Estimated by a model fitted to DFT

estimated r²SCAN+rVV10 gives a MoC (10-11)/Pt2Si (101) stack an interfacial work of separation of 3.02 J/m^2. estimated r²SCAN+rVV10 gives a FeNi3 (111)/Ti2AlN (0001) stack an interfacial work of separation of 5.33 J/m^2. estimated r²SCAN+rVV10 predicts that P-3m1 CaMg2N2(10-11) on Pmc21 AlInN2(010) [wurtzite (10-10)] has an interfacial work of separation of 1.31 J/m^2. estimated r²SCAN+rVV10 predicts that a ScGe2 (021)/NbP (101) stack has an interfacial work of separation of 2.68 J/m^2. estimated r²SCAN+rVV10 predicts that Pm-3m HoHg(110) on P42/mnm SnO2(110) (remark: this method failed a lab check: work of separation) has an interfacial work of separation of 2.94 J/m^2. estimated r²SCAN+rVV10 gives I41/amd YPO4(100) on P63mc CdS(10-10) an interfacial work of separation of 0.47 J/m^2. estimated r²SCAN+rVV10 predicts that P21/c HfO2(10-1) on I-4 ZnGa2S4(100) has an interfacial work of separation of 0.46 J/m^2. estimated r²SCAN+rVV10 gives a Cu3Al (100)/Ir (110) stack an interfacial work of separation of 4.53 J/m^2. estimated r²SCAN+rVV10 gives a Hf3Ge (100)/TaIr3 (100) stack an interfacial work of separation of 5.51 J/m^2. estimated r²SCAN+rVV10 gives P212121 ZnO2H2(101) on Fm-3m YN(100) an interfacial work of separation of 0.87 J/m^2. estimated r²SCAN+rVV10 gives Pm-3m Ti3InN(100) on I41md NbAs(103) an interfacial work of separation of 2.9 J/m^2. estimated r²SCAN+rVV10 gives a WC (10-10)/Ta2C (01-11) stack an interfacial work of separation of 4.69 J/m^2. estimated r²SCAN+rVV10 predicts that a TiAl (001)/ZrPtGe (001) stack has an interfacial work of separation of 4.37 J/m^2. estimated r²SCAN+rVV10 gives a Mo (110)/Ti2N (210) stack an interfacial work of separation of 4.38 J/m^2. estimated r²SCAN+rVV10 predicts that a V3Si (100)/KO (010) stack (remark: this method failed a lab check: work of separation) has an interfacial work of separation of 3.49 J/m^2. estimated r²SCAN+rVV10 predicts that a Pt2Si (101)/Mo3Ga (111) stack has an interfacial work of separation of 4.46 J/m^2. estimated r²SCAN+rVV10 gives a MnPS3 (001)/AlN (10-10) stack an interfacial work of separation of 0.65 J/m^2. estimated r²SCAN+rVV10 gives Pm-3m YPt3(100) on F-43m AlAs(110) (remark: this method failed a lab check: work of separation) an interfacial work of separation of 3.3 J/m^2. estimated r²SCAN+rVV10 predicts that Ca(111) on TiO2-ended SrTiO3(001) (cubic perovskite structure) (remark: this method failed a lab check: a work of adhesion's change between two substrates) has an interfacial work of separation of 2.44 J/m^2. estimated r²SCAN+rVV10 predicts that a Nb2B3 (010)/PtGe2 (101) stack has an interfacial work of separation of 3.65 J/m^2. estimated r²SCAN+rVV10 gives a RbLaSe2 (10-14)/Rb2P3 (001) stack an interfacial work of separation of 0.27 J/m^2. estimated r²SCAN+rVV10 gives a NbP (103)/WC (10-10) stack an interfacial work of separation of 2.82 J/m^2. estimated r²SCAN+rVV10 predicts that a ZrPtGe (100)/LiBr (100) stack (remark: this method failed a lab check: work of separation) has an interfacial work of separation of 1.02 J/m^2. estimated r²SCAN+rVV10 predicts that I4/mmm TiAl3(101) on Cmc21 Si2N2O(100) (remark: this method failed a lab check: work of separation) has an interfacial work of separation of 3.06 J/m^2.